Machine-learning estimates, not calculations

F at a site normally held by O in the first coordination shell of the O_i defect in α-Al2O3 (R-3c) was studied in surrogate HSE06 (remark: shallow levels aren't counted), where its thermodynamic charge transition level (+2/+1) from the valence band equals 0.74 eV. F substituting for C beside a F_C substitution in 4H-SiC (P63mc) was studied in surrogate HSE06 (remark: shallow levels aren't counted), where its thermodynamic charge transition level (+4/+2) from the valence band equals 0.7 eV. Within ML-predicted HSE06, Al on Si's site next to Na on Si's site in low quartz (SiO2) (remark: shallow levels aren't counted) is found to have a transition level above valence band (+2/+1) of 0.2 eV. The Ba_Zr-Y_Zr complex in monoclinic ZrO2 (P21/c) was studied in surrogate HSE06 (remark: shallow levels aren't counted), where its 0/-1 thermodynamic level (from VBM) equals 0.82 eV. A nearest-neighbor pair of a Cl atom at an interstitial site and Se replacing a N atom in orthorhombic Si2N2O was studied in estimated HSE06 (remark: shallow levels aren't counted), where its transition level above valence band (+2/+1) equals 1.24 eV. Within estimated HSE06, an extra Al atom between lattice sites with a single N interstitial as its nearest neighbour in wurtzite AlN (P63mc) (remark: shallow levels aren't counted) is found to have a ε(+3/+2) − E_V of 0.04 eV. A Cd atom occupying a Hf site paired with substitutional Si on the Hf sublattice in ferroelectric orthorhombic HfO2 was studied in estimated HSE06 (remark: shallow levels aren't counted), where its ε(-1/-2) above the valence band maximum equals 1.41 eV. An interstitial C atom as a nearest neighbour of interstitial Cl in Si-I was studied in ML-HSE06 (remark: shallow levels aren't counted), where its location of ε(0/-1) above the valence band edge equals 0.99 eV. Within estimated HSE06, a defect pair of a vanadium interstitial defect and a F-for-O substitution in rutile germania (remark: shallow levels aren't counted) is found to have an ε(+4/+3) − Ev of 1.56 eV.